Estimated by a model fitted to DFT

| crystal | space group | system | method | remark | result |
|---|---|---|---|---|---|
| α-Al2O3 | - | single Cu interstitial and one Cu atom in an interstitial position on neighbouring sites | surrogate HSE06 | shallow levels aren't counted | location of ε(+5/+4) above the valence band edge 0.22 eV |
| SiC | P63mc | interstitial rhenium diffusion, 4H, charge 0 | ML-HSE06 | - | migration energy 1.87 eV |
| β-Ga2O3 | - | complex of Zn on the Ga sublattice and the Na_i defect at nearest-neighbour separation | ML-predicted HSE06 | - | complex binding energy, Zn_Ga(0) + Na_i(+1) → Zn_Ga–Na_i(+1) 0.28 eV |
| cubic Y2O3 | Ia-3 | Cl_O-Ti_Y pair | ML-HSE06 | shallow levels aren't counted | transition level above valence band (-1/-2) 5.56 eV |